- orthorhombic GaTi$_2$Ge$_3$ (C222, No. 21): ML-r²SCAN enthalpy of formation -0.4 eV atom⁻¹